Please note that all values here are machine-learned estimates of the indicated method's results, not actual calculations or measurements. Some random noise has been added.

For reference, the ML-estimated r2SCAN solute segregation energy (energy with the dopant at its preferred interface site less that with it in the semiconductor) for one Pt atom in an interstitial position at the interface of W5Si3 on Si(111) (remark: an idealized interface) is -2.1 eV.
The ML-estimated HSE06 functional places the defect-defect binding energy for θ-Al2O3 containing the Se-on-O substitution and an interstitial Cu atom as nearest neighbours (remark: all defects neutral) at about -0.30 eV.
In the ML-estimated r2SCAN description of Bi(0001) bonded to LaScO3(010) (orthorhombic perovskite structure) with 6.9e14 atoms/cm² of C in between (remark: not checked against measurements), the relaxed separation work (lower of the values for leaving the impurity on the film or on the substrate) is about 0.08 J/m2.
The value we adopt for the ML-estimated r2SCAN interfacial segregation energy (energy at the preferred interface site, taking the semiconductor interior as zero) of the C49-TiSi2 (C49)/Ge(110) interface with a single S atom replacing Ge (remark: an idealized interface) is -3.4 eV.
For an interstitial N atom at the interface of Ge(001) with an overlayer of amorphous Ti0.8Zr0.2O2 (remark: an idealized interface; a learned potential made the glass), the ML-estimated r2SCAN segregation energy (energy change on moving the dopant from inside the semiconductor to its most stable interface site) is -2.36 eV.
When Li substituting for Sn as a nearest neighbour of an interstitial Mn atom in litharge-type SnO is treated with ML-estimated HSE06, the neutral-pair binding energy is 0.2 eV.
When Ge (Fd-3m) containing a single vanadium interstitial attached to a vacant site bordered by one N in substitutional positions is treated with ML-estimated HSE06, the sequential binding energy (energy with which the preformed neutral cluster holds one further neutral interstitial) is about 4.24 eV.
Note on the CuPd(110)/Hf-ended orthorhombic perovskite-type SrHfO3(101) interface after the addition of 7.5e14 B atoms per square centimetre (remark: not checked against measurements): relaxed film-substrate work of separation with ML-estimated r2SCAN is 1.6 J/m2.
Modelling a single As atom replacing Si at the plane of contact between TiCu2Al and Si(110) (remark: an idealized interface) with ML-estimated r2SCAN, one finds that the segregation energy (negative when the best interface site is more stable than a site inside the semiconductor) is -0.8 eV.
Property: pair binding energy (neutral charge states, negative if unbound); system: Sr on a host lattice site and an interstitial B atom side by side in Ge; ML-estimated HSE06 value: 2.78 eV.
The short answer is that the ML-estimated r2SCAN+rVV10 relaxed work of adhesion for In(101) on C-ended ζ-Fe2N-type W2C(110) with Cl at 6.3 atoms per nm² where the two meet (remark: this method has passed no lab check, and failed one on pairs that react) is 1.0 J/m2.
